Approximate values from a learned model for known or invented materials.

When hexagonal Ti4AuN2S [P-6m2] is calculated with ML-r²SCAN, the second-order elastic constant C33 is 327 GPa.
We ran ML-r²SCAN on trigonal RbNa2Sc(PO4)2 [P-3m1] and found that its estimated direct band gap is 5.0 eV.